Machine-learned estimates follow: all values approximate what the named method would give, and none is a calculation or measurement. Some random noise has been added.

Going by ML-r2SCAN, the segregation energy (final minus initial energy as the dopant leaves the semiconductor interior for the best interface site) for the Mo interstitial at the plane of contact between ErAs and Ge(110) (remark: an idealized interface) should be -2.1 eV.
For the nearest-neighbour configuration of the Sb_N substitutional defect and the Al interstitial in GaN (P63mc), the ML-HSE06 pair binding energy (neutral charge states, negative if unbound) is about 1.2 eV.
For the neutral-interstitial binding energy of the complex formed when the O_i defect joins the B3V cluster in silicon, ML-HSE06 yields 2.08 eV.
What does ML-HSE06 give for the trapping energy (energy released when the neutral cluster binds one more neutral interstitial) of N at an interstitial site attached to a single Sn2V defect in germanium? 3.0 eV.
With ML-r2SCAN, the best-site segregation energy (interface minus semiconductor interior) for a substitutional As atom at the junction of Au and Si(110) (remark: an idealized interface) is -0.6 eV.
We report the ML-HSE06 neutral-pair binding energy (positive when the pair is more stable than its separate neutral parts) for the first-neighbour pair formed by an interstitial Sc atom and one C atom in an interstitial position in zircon, ZrSiO4 as about 3.9 eV.
Within ML-HSE06, the neutral-pair binding energy for the nearest-neighbour pair of substitutional Al on the Ge site and the Re_Ge substitutional defect in SiGe, ordered as zinc blende (the real alloy is random) comes to 0.4 eV.
For an interface holding Cl at a dose of 1.1e15 cm^-2 between Pt(001) and rutile-type RuO2(100) (remark: this method has passed no lab check, and failed one on pairs that react), the work of separation (relaxed, with the impurity staying on whichever surface gives the lower energy) at the ML-r2SCAN+rVV10 level of theory is 1.0 J/m2.
For W at an interstitial site in the first coordination shell of an extra W atom between lattice sites in germanium (remark: all defects neutral), the defect-pair binding energy expected from ML-HSE06 is 1.7 eV.
In ML-r2SCAN, the segregation energy (energy change on moving the dopant from inside the semiconductor to its most stable interface site) associated with the Ga (α-gallium)/Si(111) interface with Ga occupying one Si site (remark: an idealized interface) is about -0.7 eV.
The ML-HSE06 value of the binding energy (neutral pair relative to its separate neutral parts, positive if bound) for the C-on-Ti substitution paired with one La atom in place of a host Ti atom at nearest-neighbour distance in anatase TiO2 is 1.4 eV.
ML-HSE06 predicts the complex binding energy (sum of the two neutral formation energies minus that of the neutral pair) for As on the O sublattice next to one F atom in an interstitial position in monoclinic HfO2 to be about 1.6 eV.
For the segregation energy (negative when the best interface site is more stable than a site inside the semiconductor) for the Te_Si substitutional defect located at the Si(110)/RhO2 boundary (remark: an idealized interface), the ML-r2SCAN value is about -3.3 eV.
The relaxed interfacial work of separation that ML-r2SCAN assigns to Pt(111)/Ga2O3(100) (β-gallia structure) with S at a coverage of 0.50 ML between film and substrate (remark: not checked against measurements) is about 0.1 J/m².
The entry for the Re-on-Ge substitution and the Sb_Si substitutional defect on neighbouring sites in SiGe (F-43m) records the ML-HSE06 binding energy (neutral pair relative to its separate neutral parts, positive if bound) as 1.2 eV.
Going by ML-r2SCAN+rVV10, the relaxed separation work for wurtzite-type ZnO(10-10) covered first with B at a dose of 7.0e14 cm^-2 and then with Li(110) (remark: this method failed a lab check: a work of adhesion's change between two substrates) should be 1.8 J/m².
As for one Li atom in an interstitial position with Re on the Ge sublattice as its nearest neighbour in germanium, the binding energy (neutral pair relative to its separate neutral parts, positive if bound) with ML-HSE06 comes out at 1.3 eV.
In the ML-HSE06 description of the nearest-neighbour pair of substitutional F on the Si site and the Pt interstitial in silicon, the pair dissociation energy (energy needed to split the neutral pair into isolated neutral defects) is 3.0 eV.
